formula  space group  system  method  remark  result
interface of Ga$_{0.125}$Al$_{0.875}$N with In$_{0.375}$Al$_{0.1875}$Ga$_{0.4375}$N, strained to In$_{0.375}$Ga$_{0.625}$N (0001)  -  -  ML-HSE06 + spin-orbit coupling  this method failed a lab check  hole barrier from the first layer into the second -0.33 eV
Be2Si3HgAs6  I-4  -  ML-r2SCAN  -  mean lattice thermal conductivity with one isotope of each element at 300 K by the Boltzmann equation in r2SCAN 11.6 W/(m K)
Al3Cr on amorphous Al2O3  -  -  ML-r2SCAN  a learned potential made the glass  unrelaxed work of separation 1.36 J/m²
amorphous SiO2/HfO2 with an oxide layer of 75% In and 25% Cs  -  -  ML-r2SCAN  a learned potential made the glass; this method failed a lab check; the HfO2 is largely crystalline  threshold shift -0.736 V
InAs(100)–TiFe interface  -  -  ML-r2SCAN with HSE06 band edges  this method failed a lab check  electron barrier -0.45 eV
Sr6HoNi(BO3)6  P-1  (3-10) face, from the bulk band edges  ML-r2SCAN+U  4f levels left out  ionization energy 5.84 eV
germanium-tellurium-selenium-sulfur glass (36 at.% Ge, 40 at.% Te, 15 at.% Se and 9 at.% S)  -  -  ML-r2SCAN+rVV10  a learned potential made the glass  formation energy -0.04 eV/atom
amorphous SiO2/HfO2 with an oxide layer of 50% Ge and 50% Yb  -  -  ML-r2SCAN  a learned potential made the glass; this method failed a lab check; the HfO2 is largely crystalline  threshold shift -0.124 V
DyPtBi  F-43m  -  ML-r2SCAN  -  bulk modulus 100 GPa
Y$_2$Au$_4$Al$_3$ (1 0 0)  Cmce  -  ML-r2SCAN  -  adsorption energy of O by r2SCAN -2.45 eV
c-BN(110)–Tl interface  -  -  ML-r2SCAN with HSE06 band edges  this method failed a lab check  electron barrier 1.77 eV
SnV$_2$(In$_2$O$_7$)$_2$  P1  -  ML-r2SCAN+U  -  hole mass 8.9 m_e
CdGa4Sb4Se  Imm2  -  ML-rev-vdW-DF2  -  predicted band gap 0.00 eV
NbGe$_2$(0001)/ZnSnSb$_2$(101) Schottky contact  -  -  ML-r2SCAN+rVV10 with HSE06 band edges  this method failed a lab check  electron barrier 0.39 eV
RhPtPb$_4$  I422  -  ML-PBEsol  -  shear modulus 30.3 GPa
Si-Ca-Al-O glass (cation ratio Si:Ca:Al = 68:28:4)  -  -  ML-r2SCAN+rVV10  a learned potential made the glass  Young's modulus 68 GPa
interface of Hg$_{0.25}$Mg$_{0.75}$S$_{0.5625}$Te$_{0.4375}$ with InSb$_{0.1875}$P$_{0.8125}$, strained to In$_{0.375}$Al$_{0.625}$As (001)  -  -  ML-HSE06 + spin-orbit coupling  this method failed a lab check  electron barrier from the first layer into the second -0.31 eV
KPtCl3·2H2O  Pcca  -  ML-r2SCAN+U  -  shear modulus 6.8 GPa
InAs(110)–TaPt$_2$ interface  -  -  ML-r2SCAN with HSE06 band edges  this method failed a lab check  electron barrier -0.44 eV
MgNi$_2$Bi  P-4  -  ML-r2SCAN+rVV10  -  plasma frequency 3.13 eV
interface of AlSb with In$_{0.1875}$Al$_{0.3125}$Ga$_{0.5}$Sb, strained to AlAs$_{0.25}$Sb$_{0.75}$ (001)  -  -  ML-HSE06 + spin-orbit coupling  this method failed a lab check  hole barrier from the first layer into the second -0.39 eV
Rb$_{16}$TiSi$_7$Se$_8$S$_{16}$  Cm  -  ML-r2SCAN  -  electronic permittivity by r2SCAN 3.41
ReO2F3  Cmce  (101) surface  ML-r2SCAN+rVV10  -  surface energy 0.14 J/m2
ZnBe3Se4  P-43m  -  ML-r2SCAN+rVV10  -  bulk modulus 79 GPa